Estimates, from a fitted model

For each compound: ML-estimated bandgap [electron volts]; ML-estimated highest phonon frequency [cm⁻¹]; ML-estimated formation enthalpy [eV/atom]
Hg2.75Cd0.25S2I2 (space group Imma): 2.19, 350, -0.34
MnSr$_2$Ta$_2$O$_8$: 3.01, 860, -3.13
LuTa4O7.6Te0.4: 0.69, 750, -2.87
Ba$_{1.724}$H$_{2.3491}$F$_{0.0979}$Cl (space group No. 164): 3.34, 940, -1.42
Ba$_7$B$_4$O$_{13}$: 5.33, 1200, -3.10
In$_2$MgTe$_4$: 1.56, 240, -0.59
VGeSe$_{5.7}$As$_{0.3}$: 1.14, 390, -0.40
Mg$_2$CuN$_2$: 1.45, 770, -0.52
GaTi$_2$NdBaO$_8$: 3.53, 830, -3.24
CaBiS2I: 1.61, 310, -1.20
Sr$_4$V$_2$Se$_6$S$_{10.5}$O$_{10.5}$: 1.94, 880, -1.46
Cs$_2$RhAg$_{0.98}$Li$_{0.02}$Br$_6$: 1.67, 230, -1.18
Hf$_{0.1}$Ti$_{0.9}$Se$_2$: 0.08, 300, -1.24
AgAs$_{0.28}$Sb$_{0.72}$S$_2$ (space group No. 225): 1.74, 360, -0.22
Rb$_2$Gd$_{0.8}$Dy$_{3.2}$Cu$_4$S$_9$: 2.01, 320, -1.64
YbAs$_2$S$_4$: 1.53, 380, -0.82
CrSb0.9In0.1Se3: 0.71, 270, -0.50
Cs0.74Rb0.26I3Pb: 1.90, 120, -1.05
ZrAs$_2$Se$_7$: 1.27, 310, -0.52
In2GaBP4 (space group F-43m): 1.83, 630, -0.27
NaSbZr$_2$S$_6$: 1.72, 380, -1.35
Ca2Mg3Zn2Si2Se11: 3.00, 460, -1.23
Al$_{0.2}$SiGa$_{1.8}$PbSe$_6$: 2.21, 490, -0.66
GaInZnSe$_4$: 2.18, 250, -0.76